Surrogate-model predictions for possibly hypothetical materials (not first-principles results)

amorphous 55.4GeO$_{2}$–27.7SiO$_{2}$–14.4SnO$_{2}$–2.6Ga$_{2}$O$_{3}$ (mol%) by ML-r²SCAN+rVV10 (remark: a learned potential made the glass) -> avg. bond length 1.771 Å
amorphous Al77Sb20B3 oxide by ML-r²SCAN+rVV10 (remark: a learned potential made the glass) -> avg. bond length 1.856 Å
amorphous Si61Ti22P12Zr5 oxide by ML-r²SCAN+rVV10 (remark: a learned potential made the glass) -> avg. bond length 1.691 Å
amorphous Ga54In25B21 oxide by ML-r²SCAN+rVV10 (remark: a learned potential made the glass) -> avg. bond length 1.903 Å
amorphous 51.8In$_{2}$O$_{3}$–26.8B$_{2}$O$_{3}$–21.4GeO$_{2}$ (mol%) by ML-r²SCAN+rVV10 (remark: a learned potential made the glass) -> avg. bond length 1.974 Å
amorphous Mg77N23 at 2.943 g/cm³ by ML-r²SCAN+rVV10 (remark: a learned potential made the glass) -> avg. bond length 2.389 Å
Sb$_{24}$Ge$_{5}$Ag$_{71}$ metallic glass by ML-r²SCAN+rVV10 (remark: a learned potential made the glass) -> avg. bond length 2.831 Å
a-B$_{64}$Fe$_{18}$Nb$_{18}$ by ML-DFT-r2SCAN (remark: a learned potential made the glass) -> avg. bond length 2.290 Å
a-Si$_{0.91}$Ca$_{0.09}$O$_{1.56}$N$_{0.233}$ by ML-r²SCAN+rVV10 (remark: a learned potential made the glass) -> avg. bond length 1.740 Å
Cu$_{90}$W$_{5}$Ni$_{2}$Si$_{3}$ metallic glass by ML-DFT-r2SCAN (remark: a learned potential made the glass) -> avg. bond length 2.551 Å
amorphous Ge14Te75Se11 by ML-r²SCAN+rVV10 (remark: a learned potential made the glass) -> avg. bond length 2.697 Å
amorphous 55Sc$_{2}$O$_{3}$–45WO$_{3}$ (mol%) by ML-r²SCAN+rVV10 (remark: a learned potential made the glass) -> avg. bond length 2.037 Å
amorphous Al78Ca22 oxynitride with 15% N by ML-r²SCAN+rVV10 (remark: a learned potential made the glass) -> avg. bond length 1.983 Å
amorphous Ga40Sr33La27 oxynitride with 39% N by ML-r²SCAN+rVV10 (remark: a learned potential made the glass) -> avg. bond length 2.349 Å
amorphous 40.6SnO$_{2}$–33.2ZnO–19.3MgO–7In$_{2}$O$_{3}$ (mol%) by ML-r²SCAN+rVV10 (remark: a learned potential made the glass) -> avg. bond length 2.057 Å
Ti$_{80}$Ta$_{9}$Mo$_{8}$W$_{3}$ metallic glass by ML-DFT-r2SCAN (remark: a learned potential made the glass) -> avg. bond length 2.888 Å
a-Si$_{0.58}$Ca$_{0.42}$O$_{1.169}$N$_{0.274}$ by ML-r²SCAN+rVV10 (remark: a learned potential made the glass) -> avg. bond length 2.054 Å
Co$_{89}$Si$_{11}$ metallic glass by ML-DFT-r2SCAN (remark: a learned potential made the glass) -> avg. bond length 2.497 Å
Co$_{68}$Ta$_{17}$Hf$_{15}$ metallic glass by ML-DFT-r2SCAN (remark: a learned potential made the glass) -> avg. bond length 2.676 Å
amorphous Ta61Ti18Ge16Hf5 oxide by ML-r²SCAN+rVV10 (remark: a learned potential made the glass) -> avg. bond length 1.933 Å
amorphous Sb80Zr20 oxynitride with 44% N by ML-r²SCAN+rVV10 (remark: a learned potential made the glass) -> avg. bond length 2.145 Å
Ta$_{61}$B$_{33}$C$_{6}$ metallic glass by ML-DFT-r2SCAN (remark: a learned potential made the glass) -> avg. bond length 2.667 Å
amorphous 44.9La$_{2}$O$_{3}$–47.8MgO–7.2PbO (mol%) by ML-r²SCAN+rVV10 (remark: a learned potential made the glass) -> avg. bond length 2.339 Å
a-Al$_{0.67}$Ta$_{0.33}$O$_{1.67}$N$_{0.107}$ by ML-r²SCAN+rVV10 (remark: a learned potential made the glass) -> avg. bond length 1.877 Å
a-Hf$_{0.81}$Sc$_{0.12}$Zr$_{0.07}$O$_{1.011}$N$_{0.619}$ by ML-r²SCAN+rVV10 (remark: a learned potential made the glass) -> avg. bond length 2.130 Å
amorphous 25.8Al$_{2}$O$_{3}$–44GeO$_{2}$–30.2ZrO$_{2}$ (mol%) by ML-r²SCAN+rVV10 (remark: a learned potential made the glass) -> avg. bond length 1.908 Å
amorphous Zr58Ti42 oxynitride with 24% N by ML-r²SCAN+rVV10 (remark: a learned potential made the glass) -> avg. bond length 2.088 Å
amorphous Nb85Ti15 oxide by ML-r²SCAN+rVV10 (remark: a learned potential made the glass) -> avg. bond length 1.952 Å
amorphous 36.1Ta$_{2}$O$_{5}$–21.8Al$_{2}$O$_{3}$–31.9ZrO$_{2}$–10.1P$_{2}$O$_{5}$ (mol%) by ML-r²SCAN+rVV10 (remark: a learned potential made the glass) -> avg. bond length 1.922 Å
a-As$_{31}$Sb$_{25}$Te$_{44}$ by ML-r²SCAN+rVV10 (remark: a learned potential made the glass) -> avg. bond length 2.750 Å
amorphous 51.7In$_{2}$O$_{3}$–20.7Ga$_{2}$O$_{3}$–27.6SiO$_{2}$ (mol%) by ML-r²SCAN+rVV10 (remark: a learned potential made the glass) -> avg. bond length 2.032 Å
amorphous Ti78C22 oxide by ML-r²SCAN+rVV10 (remark: a learned potential made the glass) -> avg. bond length 1.856 Å